Machine-learning estimates, not calculations

ML-estimated HSE06 gives La on B's site next to Si on B's site in BN (space group F-43m) (remark: shallow levels aren't counted) an E_CBM - E(2+/1+) of 5.42 eV. surrogate HSE06 gives a Fe–Ga defect pair (Fe_i–Ga_Ge) in germanium (remark: shallow levels aren't counted) an E_CBM - E(1+/0) of 0.69 eV.